Properties predicted by machine learning for materials that may not exist:

compound & space group & system & method & remark & result \\
\hline
double-layer AcTe$_2$Se & - & - & ML-r2SCAN+rVV10 & this method failed a lab check & work of separation 0.36 J/m² \\
SrGeV2O8 & P-3 & - & ML-r²SCAN & - & electron effective mass 4 m_e \\
YGa contact on GaN (0001) & - & - & ML-r²SCAN & - & interface energy 0.7 J/m² \\
In$_x$Ga$_{1-x}$As (x = 0.3125)/In$_{0.1875}$Al$_{0.625}$Ga$_{0.1875}$P interface (substrate: GaAs(110)) & - & - & ML-HSE06 with spin–orbit coupling & this method failed a lab check & hole barrier from the first layer into the second 0.9 eV \\
SnIn$_4$NpO$_9$ & Pmn2$_1$, #31 & point defect O$_{i}$ & ML-HSE06 & further charges may be stable & transition level above valence band (+1/0) 0.5 eV \\
Ga$_3$Pr$_5$ & I4/mcm, #140 & - & ML-r2SCAN, from the Fermi surface & - & mean plasma frequency 1.9 eV \\
Ru$_6$Bi$_3$O$_{14}$ & P1, #1 & - & ML-r²SCAN & - & bulk modulus 136 GPa \\
ordered Cd$_{0.25}$Zn$_{0.75}$S & P$\bar{4}$3m, #215 & point defect Al$_{Zn}$ & ML-HSE06 & further charges may be stable & transition level above valence band (+1/0) 2.9 eV \\
MgNiSi & I4/mmm, #139 & - & ML-r²SCAN & - & formation energy -0.3 eV/atom \\
BiMnMgH(102) & P4/nmm, #129 & - & ML-r²SCAN & - & ionization potential 4.1 eV \\
Sr$_x$Pb$_{1-x}$TiO$_3$ (x = 0.5)/PbHfO$_3$ interface (substrate: LSAT(001)) & - & - & an ML model of a dielectric-dependent hybrid with spin–orbit coupling & this method failed a lab check & hole barrier from the first layer into the second 0.3 eV \\
germanous oxide & Pca2$_1$, #29 & point defect Ni$_{Ge}$ & ML-HSE06 & further charges may be stable & transition level above valence band (0/-1) 1.3 eV \\
As$_2$OSe$_2$ & C2/m, #12 & - & ML-r²SCAN & - & electronic permittivity by r2SCAN 11 \\
Zn0.0625Cd0.9375Te/Hg0.5Cd0.5Se0.0625Te0.9375 on MgTe(001) & - & - & ML-HSE06 with spin–orbit coupling & this method failed a lab check & hole barrier from the first layer into the second -0.2 eV \\
LiNO3·3H2O & Cmcm & - & ML-r2SCAN+rVV10 & - & shear modulus 11 GPa \\
GaSc$_3$O$_6$ & R$\bar{3}$, #148 & point defect Ni$_{Ga}$ & ML-r2SCAN with HSE06 band edges & further charges may be stable & transition level above valence band (0/-1) 2.0 eV \\